Rough figures, taken from calculations and perturbed at random

approximate HSE06 gives a complex of a Cl_C substitution and a Sc_Si substitution in 4H-SiC a +1/0 level below the conduction band minimum of 0.96 eV.